## Si20.1La8.3Hf6.2O65.3 glass
ML-r²SCAN with HSE06's shift results
remark: a learned potential made the glass; this method failed a lab check
n(633 nm): 1.738

## Sn16.2Al11.4In9.2O63.2 glass
ML-r²SCAN with HSE06's shift results
remark: a learned potential made the glass; this method failed a lab check
n(633 nm): 1.970

## amorphous Ta51Mn49 oxide
ML-r²SCAN with HSE06's shift results
remark: a learned potential made the glass; this method failed a lab check
n(633 nm): 2.087

## Si21.1Zn9.4La7.2O62.3 glass
ML-r²SCAN with HSE06's shift results
remark: a learned potential made the glass; this method failed a lab check
n(633 nm): 1.702

## Al22.4Hf11.8Si6.5O37.3N21.9 glass
ML-r²SCAN with HSE06's shift results
remark: a learned potential made the glass; this method failed a lab check
n(633 nm): 1.995

## amorphous Si46Hf31Zn23 oxide
ML-r²SCAN with HSE06's shift results
remark: a learned potential made the glass; this method failed a lab check
n(633 nm): 1.755

## B16.2Si11.2Ti8.6O64 glass
ML-r²SCAN with HSE06's shift results
remark: a learned potential made the glass; this method failed a lab check
n(633 nm): 1.654

## amorphous Ta55Y26Al11Co8 oxide
ML-r²SCAN with HSE06's shift results
remark: a learned potential made the glass; this method failed a lab check
n(633 nm): 2.035

## Si23La9.1Ti2.8O65.2 glass
ML-r²SCAN with HSE06's shift results
remark: a learned potential made the glass; this method failed a lab check
n(633 nm): 1.704

## amorphous Hf84Al16 oxide
ML-r²SCAN with HSE06's shift results
remark: a learned potential made the glass; this method failed a lab check
n(633 nm): 2.046

## Si25.1Na7.1Ba7.1O60.8 glass
ML-r²SCAN with HSE06's shift results
remark: a learned potential made the glass; this method failed a lab check
n(633 nm): 1.558

## B21.6Si19.1O36.8N22.5 glass
ML-r²SCAN with HSE06's shift results
remark: a learned potential made the glass; this method failed a lab check
n(633 nm): 1.635

## amorphous Si63Co37 oxynitride with 60% N
ML-r²SCAN with HSE06's shift results
remark: a learned potential made the glass; this method failed a lab check
n(633 nm): 2.019

## Bi28.3Ba14.6O57.1 glass
ML-r²SCAN with HSE06's shift results
remark: a learned potential made the glass; this method failed a lab check
n(633 nm): 2.150

## La33.6B4Lu2.4O60 glass
ML-r²SCAN with HSE06's shift results
remark: a learned potential made the glass; this method failed a lab check
n(633 nm): 2.050

## amorphous Sn51Zn28Ge21 oxide
ML-r²SCAN with HSE06's shift results
remark: a learned potential made the glass; this method failed a lab check
n(633 nm): 2.003